Surrogate-model predictions

Calculations on Ti on Sn's site next to interstitial Li in litharge-type SnO with ML-estimated HSE06 yield a charge-conserving binding energy for Ti_Sn(0) + Li_i(+1) → Ti_Sn–Li_i(+1) of 0.04 eV.
With ML-HSE06, we obtain for substitutional Si on the O sublattice diffusing with a O vacancy with charge -2 in α-Al2O3 an activation energy for migration of 5.02 eV.
Calculations on O in place of one Si atom beside Au in place of one Si atom in c-Si with ML-estimated HSE06 yield a binding energy of the neutral pair of 2.1 eV.
Calculations on the As_Ga-O_N complex in wurtzite GaN (P63mc) with ML-predicted HSE06 (remark: shallow levels aren't counted) yield an energy of the +3/+1 transition below the conduction band bottom of 1.91 eV.
With ML-HSE06, we obtain for Fe on the Sn sublattice and P substituting for Sn side by side in rutile SnO2 a pair binding energy at total charge +3 of -0.12 eV.
Calculations on Mo(i) with charge 0 in zinc-blende GaP with ML-predicted r2SCAN yield a rate-limiting migration barrier of 1.26 eV.
With ML-predicted HSE06, we obtain for a single Zn atom replacing Hf and a single Fe interstitial on neighbouring sites in Hf0.5Zr0.5O2 in hafnia's polar orthorhombic form, with Hf and Zr in alternate (001) planes a binding energy (positive if they attract) (Zn_Hf(-2) + Fe_i(+1) → Zn_Hf–Fe_i(-1)) of 1.1 eV.
Calculations on the Zn_In-Na_i pair in bixbyite In2O3 with ML-HSE06 yield a complex binding energy, Zn_In(-1) + Na_i(+1) → Zn_In–Na_i(0) of 0.77 eV.
With ML-estimated HSE06, we obtain for P on N's site next to interstitial H in β-Si3N4 (P63/m) a stabilization energy of the pair in P_N(0) + H_i(-1) → P_N–H_i(-1) of 0.48 eV.
With ML-predicted HSE06, we obtain for substitutional Hf on the Zn sublattice next to W in place of one Zn atom in cubic ZnSe (remark: shallow levels aren't counted) a transition level above valence band (+1/0) of 2.13 eV.
With ML-HSE06, we obtain for a complex of Se occupying one O site and the Li_i defect at nearest-neighbour separation in monoclinic HfO2 (P21/c) a fixed-charge binding energy (q = +3) of -0.17 eV.
With ML-HSE06, we obtain for a nearest-neighbor pair of interstitial Mn and Te replacing an O atom in wurtzite ZnO (remark: shallow levels aren't counted) a ε(+3/+2) − E_V of 0.64 eV.
Calculations on C on the P site paired with a F atom occupying a P site in zinc-blende InP with estimated HSE06 yield a binding energy of the pair in charge state 0 of 0.43 eV.
Calculations on the nearest-neighbour pair of an interstitial Mn atom and Zr occupying one Ge site in SiGe, ordered as zinc blende (the real alloy is random) with ML-estimated HSE06 yield a reaction energy gain for Zr_Ge(0) + Mn_i(+1) → Zr_Ge–Mn_i(+1) of 0.49 eV.
Calculations on vanadium incorporated on the Si sublattice paired with In incorporated on the Si sublattice in 4H-silicon carbide with ML-predicted hybrid DFT (HSE06) yield a pair binding energy for neutral defects (positive = bound) of 1.43 eV.
Calculations on copper substituting for boron paired with antimony in place of one boron atom in zinc-blende BAs with ML-predicted HSE06 yield a binding energy of the 0 complex of 1.46 eV.